formula, space group, system, theory, result
orthorhombic BaLaCuSi3, "Fmmm, no. 69", -, ML-DFT (r2SCAN), root-mean-square Fermi velocity 3.27 ×10⁵ m/s
BaCaTa2O7, Immm, at 300 K, ML-DFT (r2SCAN), "κ_L,c 1.83 W m⁻¹ K⁻¹"
Ga5O6N, P63mc, -, ML-DFT (r2SCAN), formation energy per atom including spin-orbit coupling -1.83 eV atom⁻¹
tetragonal NbIrAu2, "P4/mmm, no. 123", -, ML-DFT (r2SCAN), lightness (L*) 81.5
orthorhombic MoI2, "Cmc21, no. 36", -, ML-r2SCAN+U+rVV10 shifted to the HSE06 gap, lowest photon energy with direct absorption coefficient α_dir ≥ 10 μm⁻¹ 2.65 eV
ScAlCTe, R-3m, -, ML-DFT (r2SCAN), first moment of the normalized phonon density of states 289 cm-1
monoclinic Na9Sr9Al2GaP12, "P21, no. 4", -, ML-r2SCAN+rVV10 shifted to the HSE06 gap, double refraction at long wavelengths 0.035
tetragonal LaOBr(001) on top of antifluorite Mg2Si(110), -, -, ML-r2SCAN+rVV10 with HSE06 band edges, ΔE_c (film relative to the substrate) 0.67 eV